Task: estimate the ML-r2SCAN result for VPa₃Ba₄O₁₂ (Im3̄m).
Answer: interband ε2 (1.5 eV) 0.574

Q: What does ML-r2SCAN give for Zn₂AgY (Pmmn)?
A: The interband ε2 (1.5 eV) is 21.9.

Task: estimate the ML-r2SCAN result for V₄ZnIr₅ (P4/mmm).
Answer: interband ε2 (1.5 eV) 32.5

Task: estimate the ML-r2SCAN result for YSc8Al4In3O4 (Fmm2).
Answer: interband ε2 (1.5 eV) 22.9

Q: What does ML-r2SCAN give for Hf₁₅YGe₁₆ (Cm)?
A: The interband ε2 (1.5 eV) is 24.9.

Task: estimate the ML-r2SCAN result for MnFeC₂ (Amm2).
Answer: interband ε2 (1.5 eV) 21.0

Q: What does ML-r2SCAN give for Al₁₂Cu₇Mg₂ (P6̄)?
A: The interband ε2 (1.5 eV) is 41.5.

Q: What does ML-r2SCAN give for Te₁₂Ru₂Pt (P3m1)?
A: The interband ε2 (1.5 eV) is 36.3.

Q: What does ML-r2SCAN give for ZnGa₅Sr₆ (Immm)?
A: The interband ε2 (1.5 eV) is 18.0.

Q: What does ML-r2SCAN give for InZn (Pbcm)?
A: The interband ε2 (1.5 eV) is 50.7.

Task: estimate the ML-r2SCAN result for Ge8Ni (I4/mmm).
Answer: interband ε2 (1.5 eV) 26.0

Task: estimate the ML-r2SCAN result for MnTaN (P4/nmm).
Answer: interband ε2 (1.5 eV) 23.2

Q: What does ML-r2SCAN give for MoY₃N (Pm3̄m)?
A: The interband ε2 (1.5 eV) is 19.5.

Task: estimate the ML-r2SCAN result for Zr₃Ge₆Ru₂Rh₄S₃ (I4/mmm).
Answer: interband ε2 (1.5 eV) 18.4

Q: What does ML-r2SCAN give for Ru₆V₅As (Immm)?
A: The interband ε2 (1.5 eV) is 41.7.

Task: estimate the ML-r2SCAN+rVV10 result for Au₆RhAl₁₆Nd₂ (F4̄3m).
Answer: interband ε2 (1.5 eV) 16.4